Estimates for ideal, clean interfaces

{"compound": "orthorhombic Mo₂C(010) deposited on ε-ZnO₂H₂(101)", "method": "ML-estimated r²SCAN+rVV10", "remark": "this method failed a lab check: work of separation", "work of separation [J/m²]": 1.6}
{"compound": "cubic Ba₃SnO(110) deposited on hexagonal GaN(112̄0)", "method": "ML-estimated r²SCAN+rVV10", "remark": "this method failed a lab check: work of separation", "work of separation [J/m²]": 1.1}
{"compound": "P63/mmc Co(0001) on F-43m SiGe(110)", "method": "ML-estimated r²SCAN+rVV10", "remark": "this method failed a lab check: work of separation", "work of separation [J/m²]": 3.1}
{"compound": "rhombohedral Ti₈C₅(011̄5) deposited on B2 HoRh(100)", "method": "ML-estimated r²SCAN+rVV10", "work of separation [J/m²]": 4}
{"compound": "Fm-3m LiI(111) on C2221 Y3TaO7(110)", "method": "ML-estimated r²SCAN+rVV10", "work of separation [J/m²]": 1}
{"compound": "Pm-3m Pd3Sn(110) on P42/nmc Nb4O5(100)", "method": "ML-estimated r²SCAN+rVV10", "work of separation [J/m²]": 3.3}
{"compound": "A15 Nb₃Au(111) deposited on rhombohedral KNdS₂(0001)", "method": "ML-estimated r²SCAN+rVV10", "remark": "this method failed a lab check: work of separation", "work of separation [J/m²]": 0.5}
{"compound": "Fd-3m Fe3O4(100) on Fm-3m Na2Se(111)", "method": "ML-estimated r²SCAN+rVV10", "remark": "this method failed a lab check: work of separation", "work of separation [J/m²]": 0.8}
{"compound": "C15 YRh₂(111) deposited on tetragonal CuAu(110)", "method": "ML-estimated r²SCAN+rVV10", "work of separation [J/m²]": 3.3}
{"compound": "hexagonal NbB₂(101̄1) deposited on trigonal SrMg₂N₂(101̄1)", "method": "ML-estimated r²SCAN+rVV10", "remark": "this method failed a lab check: work of separation", "work of separation [J/m²]": 1.2}
{"compound": "rhombohedral As(0001) deposited on body-centered tetragonal In(001)", "method": "ML-estimated r²SCAN+rVV10", "work of separation [J/m²]": 0.5}
{"compound": "cubic Ir₃Ge₇(100) deposited on L21 Co₂MnAl(100)", "method": "ML-estimated r²SCAN+rVV10", "work of separation [J/m²]": 3.1}
{"compound": "rhombohedral AgScO₂(011̄2) deposited on trigonal MgI₂(011̄1)", "method": "ML-estimated r²SCAN+rVV10", "work of separation [J/m²]": 0.5}
{"compound": "cubic LuS(100) deposited on cubic CoGa(110)", "method": "ML-estimated r²SCAN+rVV10", "work of separation [J/m²]": 2.1}
{"compound": "orthorhombic ZrSi(001) deposited on cubic Si(111)", "method": "ML-estimated r²SCAN+rVV10", "remark": "this method failed a lab check: work of separation", "work of separation [J/m²]": 2.5}
{"compound": "trigonal TiTe₂(0001) deposited on cubic InSb(110)", "method": "ML-estimated r²SCAN+rVV10", "remark": "this method failed a lab check: work of separation", "work of separation [J/m²]": 0.2}